Estimated by a model fitted to DFT

We ran surrogate r2SCAN+rVV10 on Pm-3m CuAu3(111) on Fm-3m Co2MnGa(110) and found that its work of interfacial separation is 3 J m⁻².